Output of a DFT surrogate

With ML-r2SCAN+rVV10, we obtain for Tl4Lu5B8 (01-18) [No. 166] an electron work function of 3.69 eV.

Calculations on InYSeS (11-23) [No. 160] with ML-r2SCAN+rVV10 yield a surface energy of 0.49 J/m2.

With ML-r2SCAN+rVV10, we obtain for amorphous 58.6Ta2O5–21.6Ga2O3–19.8TeO2 (mol%) (remark: a learned potential made the glass) a formation energy of -2.64 eV/atom.

Calculations on Ir (111) bonded to TiC (001) with ML-r2SCAN+rVV10 (remark: this method failed a lab check) yield a reversible work per unit area to separate the interface into two free surfaces of 3.60 J/m2.

With ML-r2SCAN+rVV10, we obtain for the (100) surface of Sr4Ge4O13 [F-43m] a surface energy of 1.06 J/m2.

With ML-r2SCAN meta-GGA, we obtain for AlGa4Pd3Y2 [No. 115] an ω_p of 5.09 eV.

With ML-r2SCAN+rVV10, we obtain for amorphous 72.8SiO2–18.5TeO2–6.2CaO–2.6Al2O3 (mol%) (remark: a learned potential made the glass) an E of 58 GPa.

Calculations on Cd2SrNa2S4 [No. 12] with ML-r2SCAN+rVV10 yield a conduction-band effective mass of 0.29 m_e.

With ML-r2SCAN meta-GGA, we obtain for Ti3Hf2O4 (001) [No. 12] a surface energy of 1.53 J/m2.

With ML-r2SCAN meta-GGA, we obtain for IrNb3N (011) [No. 63] an electron work function of 3.99 eV.

Calculations on VPt2 on CdTe(001) with ML-r2SCAN meta-GGA yield an interfacial energy γ of 1.11 J/m2.

With ML-r2SCAN meta-GGA, we obtain for PaBiRb2O6 [No. 225] (remark: without LO-TO splitting) a highest Γ-point phonon frequency of 716 cm⁻¹.

With ML-r2SCAN meta-GGA, we obtain for SnCuF5 (20-1) [No. 2] a surface energy of 0.22 J/m2.

With ML-r2SCAN+rVV10, we obtain for Ba and Cs on each other's sites in CsBaTeS5 [P4/n] (charge: 0) an energy cost of swapping two nearby atoms of 0.44 eV.

Calculations on the InAs–ZnSe heterointerface (substrate: InAs(001)) with ML-HSE06+SOC (remark: this method failed a lab check) yield a conduction band step from InAs to ZnSe of 0.68 eV.

Calculations on PbAg8O6 [No. 148] with ML-HSE06 hybrid DFT yield an electronic part of the relative permittivity (ε_el) of 6.57.